# Machine-learning estimates for possibly hypothetical materials

- tetragonal TlAg (space group No. 123), (110) facet: ML-r²SCAN H adsorption energy (r2SCAN) 0.31 eV
- YOs2GaC (space group Cmcm), (112) surface: ML-RPBE adsorption energy of atomic carbon at the GGA-RPBE level 1.49 eV
- tetragonal AlMnZr2 (space group No. 123), (421) facet: ML-RPBE adsorption energy of atomic hydrogen at the GGA-RPBE level -0.83 eV
- monoclinic Cr2Ti2C3 (space group No. 12), (31-1) facet: ML-RPBE adsorption energy of atomic hydrogen at the GGA-RPBE level -0.72 eV
- tetragonal NbMn6Y7N9 (space group No. 123), (103) facet: ML-r²SCAN F adsorption energy (r2SCAN) -2.93 eV
- monoclinic SnSc2Nd2GeO (space group No. 12), (100) facet: ML-r²SCAN H adsorption energy (r2SCAN) -0.72 eV
- tetragonal Al2Zr2Gd (space group No. 139), (112) facet: ML-BEEF-vdW, on RPBE's structures E_ads(H) from BEEF-vdW -0.97 eV
- hexagonal InLiGe2 (space group No. 194), (0001) facet: ML-RPBE adsorption energy of atomic sulfur at the GGA-RPBE level -0.73 eV
- orthorhombic Co5DyB2 (space group No. 71), (112) facet: ML-r²SCAN F adsorption energy (r2SCAN) -1.71 eV
- trigonal SnTi9S16 (space group No. 164), (0001) facet: ML-RPBE adsorption energy of CO calculated with the RPBE functional -0.37 eV
- tetragonal Ni3Sc2Ba (space group No. 123), (110) facet: ML-RPBE adsorption energy of atomic oxygen at the GGA-RPBE level -2.02 eV
- cubic Ir3ZrP (space group No. 221), (111) facet: ML-RPBE adsorption energy of atomic sulfur at the GGA-RPBE level -1.62 eV
- triclinic Sm3Ga19AsPd7 (space group No. 1), (110) facet: an ML model of the study of adsorption in HSE06+D4 (starting from r²SCAN+rVV10's structures) oxygen adsorption energy E_ads at the HSE06-D4 level -0.84 eV
- Li3CuS8 (space group P21212), (010) surface: ML-RPBE adsorption energy of atomic oxygen at the GGA-RPBE level 1.35 eV
- tetragonal platinum monobismuthide (space group No. 123), (101) facet: ML-r²SCAN H adsorption energy (r2SCAN) -0.20 eV
- monoclinic Au5Ge2 (space group No. 15), (11-1) facet: ML-r²SCAN O adsorption energy (r2SCAN) 0.91 eV
- RhPtSi (space group F-43m), (331) surface: ML-RPBE adsorption energy of atomic sulfur at the GGA-RPBE level -0.92 eV
- tetragonal Pt7Co6Fe3 (space group No. 85), (100) facet: an ML model of the study of adsorption in HSE06 (starting from r²SCAN's structures) H adsorption energy (HSE06) -0.62 eV
- BaSnRuO5 (space group R3m), (02-21) surface: ML-BEEF-vdW, on RPBE's structures E_ads(O) from BEEF-vdW 0.87 eV
- PdGa (space group P63/mmc), (11-20) surface: an ML model of the study of adsorption in HSE06 (starting from r²SCAN's structures) H adsorption energy (HSE06) -0.13 eV
- tetragonal CoZn8 (space group No. 139), (110) facet: ML-BEEF-vdW, on RPBE's structures adsorption energy ΔE_ads of CO calculated with the BEEF-vdW functional -0.75 eV
- tetragonal Pd2NiCu (space group No. 123), (110) facet: ML-r²SCAN F adsorption energy (r2SCAN) -0.34 eV
- ZrNbN2 (space group R-3m), (10-14) surface: ML-r²SCAN adsorption energy of CO calculated with the r²SCAN functional -1.09 eV
- trigonal Pt2Mn4C3 (space group No. 164), (0001) facet: ML-RPBE adsorption energy of atomic nitrogen at the GGA-RPBE level 1.64 eV
- orthorhombic Cr3N2 (space group No. 62), (001) facet: ML-r²SCAN adsorption energy of NH3 calculated with the r²SCAN functional -1.13 eV
- triclinic GeV3OS4 (space group No. 2), (001) facet: ML-RPBE adsorption energy of atomic hydrogen at the GGA-RPBE level 0.02 eV
- tetragonal Ni2MgAs2 (space group No. 139), (103) facet: ML-r²SCAN H adsorption energy (r2SCAN) 0.20 eV
- orthorhombic IrMn3Se (space group No. 63), (130) facet: ML-r²SCAN adsorption energy of CH3 calculated with the r²SCAN functional 0.47 eV
- monoclinic Tm2CaTe4 (space group No. 10), (111) facet: an ML model of the study of adsorption in HSE06 (starting from r²SCAN's structures) F adsorption energy (HSE06) -0.56 eV
- monoclinic CoNi2Te2 (space group No. 9), (110) facet: ML-RPBE adsorption energy of CO calculated with the RPBE functional -1.18 eV
- tetragonal BiLaSrO4 (space group No. 107), (110) facet: ML-RPBE adsorption energy of atomic oxygen at the GGA-RPBE level 1.91 eV
- hexagonal LaSc3 (space group No. 194), (10-10) facet: an ML model of the study of adsorption in HSE06 (starting from r²SCAN's structures) H adsorption energy (HSE06) -1.10 eV